Values estimated by a neural network for materials that may not exist (not first-principles results):

[ML-DFT-HSE06] monoclinic barium palladium vanadium oxide BaPdV2O8 (C2/m, No. 12): electronic permittivity = 4.36
[ML-DFT-HSE06] tetragonal FrYB4H16 (I4_1/a, No. 88): electronic permittivity = 2.43
[ML-DFT-r2SCAN] tetragonal PbSr4Se2S3 (I-4, No. 82): electronic permittivity by r2SCAN = 5.78
[ML-r2SCAN+U and HSE06] orthorhombic rubidium sodium manganese oxide RbNaMnO2 (Cccm, No. 66): electronic permittivity = 3.15
[ML-PBEsol+U] LaInIrO6 (P-31c): electronic permittivity = 7.88
[ML-r2SCAN+U and HSE06] rhombohedral NiY2Ba2Te2O12 (R-3, No. 148): electronic permittivity = 3.69
[ML-DFT-HSE06] KBPO4F (Cc): electronic permittivity = 2.24
[ML-r2SCAN and r2SCAN+rVV10] hexagonal barium silver arsenide BaAgAs (P-6m2, No. 187): electronic permittivity = 12.7